Machine-learning estimates, not calculations

Within ML-estimated HSE06, Na replacing an Y atom paired with a Fe_i interstitial in cubic Y2O3 in Ia-3 (remark: shallow levels aren't counted) is found to have a transition level above valence band (0/-1) of 2.9 eV.

Within surrogate HSE06, W on the Zr site beside Nb replacing a Zr atom in monoclinic ZrO2 (remark: shallow levels aren't counted) is found to have a +1/0 thermodynamic level (from VBM) of 3.78 eV.

The C_Sn-Zn_Sn complex in cassiterite (SnO2) was studied in ML-predicted HSE06, where its binding energy evaluated at the conduction band's bottom equals 0.62 eV.

Within surrogate HSE06, the 1NN complex of Be at a site normally held by Ga with an interstitial Cr atom in wurtzite GaN is found to have a binding energy for E_F pinned at the valence band's top of 2.25 eV.

Within ML-estimated HSE06, the -1 state of W_Zn with a neighbouring V_Zn in ZnSe (zinc-blende) is found to have a migration energy of 1.83 eV.

The first-neighbour pair formed by a single N interstitial and the Si-on-Al substitution in α-Al2O3 was studied in surrogate HSE06 (remark: shallow levels aren't counted), where its depth of the +3/+2 level below the CBM equals 7.07 eV.

The +4 state of Hf(Ga) diffusing via V(Ga) in GaSb in F-43m (zinc-blende) was studied in estimated r2SCAN, where its migration barrier equals 1.9 eV.

Interstitial Ru diffusion in Si2N2O in Cmc21 (orthorhombic, charge +3) was studied in ML-predicted r2SCAN, where its hopping barrier for long-range diffusion equals 0.95 eV.

Within surrogate HSE06, As replacing an O atom next to substitutional Ga on the Zn sublattice in wurtzite ZnO (remark: shallow levels aren't counted) is found to have a transition level above valence band (+1/0) of 0.91 eV.

Within ML-HSE06, B on the Si sublattice and the Ag_Si substitutional defect side by side in α-quartz SiO2 is found to have a fixed-charge binding energy (q = +1) of 1.37 eV.

C on W's site next to Sc on W's site in tungstenite (WS2) in P63/mmc was studied in ML-predicted HSE06 (remark: shallow levels aren't counted), where its transition level above valence band (-2/-3) equals 1.28 eV.

A complex of Ga in place of one Si atom and Sc on the Si site in SiGe, ordered as zinc blende (the real alloy is random) was studied in estimated HSE06 (remark: shallow levels aren't counted), where its (-1/-2) level measured from the valence band maximum equals 0.24 eV.

The As_O-V_Hf pair in Hf0.5Zr0.5O2 in hafnia's polar orthorhombic form, with Hf and Zr in alternate (001) planes was studied in ML-HSE06 (remark: shallow levels aren't counted), where its energy of the +3/+1 transition below the conduction band bottom equals 3.34 eV.

Within ML-HSE06, an interstitial Na atom paired with the Mn interstitial at nearest-neighbour distance in c-Si is found to have a fixed-charge binding energy for Mn_i(+1) + Na_i(+1) → Mn_i–Na_i(+2) of -0.05 eV.

Within surrogate HSE06, an extra O atom between lattice sites and Mo occupying one Ga site on neighbouring sites in β-Ga2O3 is found to have a charge-conserving binding energy for Mo_Ga(+2) + O_i(+1) → Mo_Ga–O_i(+3) of -0.04 eV.

A hafnium atom occupying a silicon site next to substitutional tantalum on the zirconium sublattice in ZrSiO4 in I41/amd was studied in surrogate HSE06, where its binding energy evaluated at the valence band's top equals 0.02 eV.

Within estimated HSE06, the nearest-neighbour configuration of Li substituting for Hf and Al on the Hf sublattice in monoclinic HfO2 in P21/c (remark: shallow levels aren't counted) is found to have a transition level above valence band (-2/-4) of 2.26 eV.

Within surrogate HSE06, the C vacancy paired with one K atom in an interstitial position at nearest-neighbour distance in 4H-SiC in P63mc is found to have an equilibrium binding energy at the conduction band's bottom of 2.63 eV.

Within ML-estimated HSE06, H migration by the interstitial mechanism in LiTaO3 in R3c (rhombohedral, charge -1) is found to have a migration energy of 0.75 eV.

The 1NN complex of one Co atom in an interstitial position with the As monovacancy in zinc-blende GaAs was studied in surrogate HSE06, where its binding energy of the pair in charge state 0 equals 1.19 eV.

Within ML-predicted r2SCAN, He on interstitial sites in charge state +2 in InGaAs2 in P-4m2 (ordered zinc-blende) is found to have a rate-limiting migration barrier of 0.73 eV.

Vacancy-mediated Ga_C (V_C partner) in TaC in Fm-3m (rock-salt) was studied in ML-r2SCAN, where its migration barrier equals 4.41 eV.

Within ML-estimated r2SCAN, the -3 state of N interstitial in GeO2 in P3121 (α-quartz) is found to have a hopping barrier for long-range diffusion of 1.65 eV.

Within ML-estimated HSE06, a nearest-neighbor pair of substitutional K on the B sublattice and Br in place of one As atom in cubic BAs in F-43m (remark: shallow levels aren't counted) is found to have a transition level above valence band (+1/0) of 0.43 eV.